LaAg2 in Fd-3m by ML-r2SCAN => ratio of bulk to shear moduli (K/G) 3.23
Ti4NiC2 in Cmcm by ML-r2SCAN => ratio of bulk to shear moduli (K/G) 1.65
Au6SnSe2 in I4mm by ML-r2SCAN => ratio of bulk to shear moduli (K/G) 4.99
C8H12HgN2O2 in C2/c by ML-r²SCAN+rVV10 => ratio of bulk to shear moduli (K/G) 2.61
Ce3Gd2As5S5 in P4/nmm by ML-r2SCAN => ratio of bulk to shear moduli (K/G) 1.64
Ca3LaY8Pt8 in P4/mmm by ML-r2SCAN => ratio of bulk to shear moduli (K/G) 2.72
LaMgIr2Ge2 in P-3m1 by ML-r2SCAN => ratio of bulk to shear moduli (K/G) 2.36
Y2Si in P-62m by ML-r2SCAN => ratio of bulk to shear moduli (K/G) 1.62